A fitted model's guesses for real and hypothetical materials (not first-principles results):

Sc18Ga2Ge3C3Se6 [P1] by ML-r2SCAN meta-GGA → predicted E_g 0.00 eV
a-Si₀.₆₅B₀.₃₁K₀.₀₄O₁.₇₈₅ by ML-r2SCAN+rVV10 (remark: a learned potential made the glass) → energy of formation ΔE_f -2.84 eV atom⁻¹